- InZrY2 [Fm-3m, No. 225], (100) surface plane: ML-DFT-r2SCAN specific surface energy 1.17 J m⁻²
- InMg3Sr [I4/mcm, No. 140], (211) surface plane: ML-DFT-r2SCAN specific surface energy 0.70 J m⁻²
- Cu5Si4RuRh [Pnma, No. 62], (100) surface plane: ML-DFT-r2SCAN specific surface energy 1.50 J m⁻²
- Pt5IrSe12 [C2/m], (100) surface: ML-r2SCAN+rVV10 specific surface energy 0.28 J m⁻²
- Nb2Y5O12 [C2/m, No. 12], (11-1) surface plane: ML-r2SCAN+U specific surface energy 1.18 J m⁻²
- Ir2Co [P-3m1], (0001) surface: ML-DFT-r2SCAN specific surface energy 1.98 J m⁻²
- Fe4TaTi [P-3m1, No. 164], (11-20) surface plane: ML-DFT-r2SCAN specific surface energy 2.73 J m⁻²
- Ga6MnY2 [I222, No. 23], (031) surface plane: ML-DFT-r2SCAN specific surface energy 1.11 J m⁻²